Provenance: each value below was estimated by a machine-learned model emulating the named method, and none was calculated or measured. Some random noise has been added.

In the ML-predicted r2SCAN description of TiOs (relaxed from COD 1537945) on Si(111) with one Ni atom in an interstitial position at the interface (remark: an idealized interface), the segregation energy per dopant atom is -1.97 eV.
Turning to an overlayer of Cr(110) on Pb-ended tetragonal perovskite-type PbTiO3(100) with F at 2/3 monolayer coverage at the buried interface (remark: not checked against measurements), the ML-predicted r2SCAN interfacial work of separation (both surfaces relaxed, impurity retained by the one that binds it more strongly) amounts to 0.5 J/m2.
ML-predicted r2SCAN relaxed separation work for the Sr(111)/N-ended Ta2N(-12-11) (ε-Fe2N structure) boundary decorated with 0.43 ML of Zr (remark: not checked against measurements): 1.4 J/m2.
Our ML-predicted r2SCAN estimate of the segregation energy (best interface site versus semiconductor bulk, negative values favour pile-up) for substitutional N on the Si site at the buried interface of Sc5Si3-covered Si(111) (remark: an idealized interface) is -3.2 eV.
Note on the Hf interstitial and substitutional O on the N site on neighbouring sites in β-Si3N4 (remark: all defects neutral): pairwise binding energy with ML-predicted HSE06 is 0.3 eV.
Checked the ML-predicted HSE06 neutral binding energy (referenced to the two isolated neutral defects, positive if pairing is favoured) for Y on the Zn sublattice adjacent to Sb substituting for Zn in wurtzite ZnO and got 0.74 eV.
With the ML-predicted r2SCAN functional, the segregation energy (best interface site versus semiconductor bulk, negative values favour pile-up) for interstitial Na sitting between the amorphous ZrO1.71N0.19 film and the SiGe3(001) surface (remark: an idealized interface; a learned potential made the glass) works out to -2.6 eV.
Entry for the first-neighbour pair formed by Si occupying one As site and P substituting for As in InGaAs2 (remark: all defects neutral): ML-predicted HSE06 binding energy = -0.01 eV.
The value we adopt for the ML-predicted HSE06 pair stabilization energy (energy saved by combining two neutral defects into a neutral complex) of one P atom in place of a host Ge atom and Al on the Ge sublattice side by side in germanium is 1.3 eV.
The pair binding strength (energy by which the neutral pair lies below its separate neutral constituents) for a pair of adjacent defects in germanium comprising the C_i defect and substitutional Na on the Ge site, according to ML-predicted HSE06, is 3.2 eV.
Turning to interstitial W adjacent to As on the Se sublattice in WSe2 (P63/mmc), the ML-predicted HSE06 binding energy (energy released when two neutral defects form a neutral pair) amounts to 1.17 eV.
Using ML-predicted HSE06, we find that the defect-defect binding energy for P occupying one O site immediately neighbouring one Co atom in an interstitial position in HfZrO4 (remark: all defects neutral) is 3.6 eV.
At the ML-predicted HSE06 level, the complex binding energy (sum of the two neutral formation energies minus that of the neutral pair) for Zn at a site normally held by La as a nearest neighbour of substitutional Au on the La site in hexagonal La2O3 is 0.1 eV.
ML-predicted HSE06 predicts the binding energy for ZnO containing N at an interstitial site and a single Sn atom replacing Zn as nearest neighbours (remark: all defects neutral) to be 2.47 eV.
Entry for the 1NN complex of the C interstitial with substitutional Ru on the Sn site in rutile SnO2 (remark: all defects neutral): ML-predicted HSE06 binding energy = 2.1 eV.
ML-predicted r2SCAN predicts the segregation energy (final minus initial energy as the dopant leaves the semiconductor interior for the best interface site) for S on the Si sublattice placed at the Sr-on-Si(110) interface (remark: an idealized interface) to be -3.1 eV.
What does ML-predicted r2SCAN give for the segregation energy per dopant atom of Se on the Si sublattice at the interface of Si(001) with an overlayer of ScPd2Ga (relaxed from COD 1523491) (remark: an idealized interface)? about -1.1 eV.
The ML-predicted HSE06 prediction for the neutral-state binding energy of a single Pd atom replacing Ge and Ca substituting for Si in adjacent positions in the SiGe, ordered as zinc blende (the real alloy is random) lattice is about 1.8 eV.
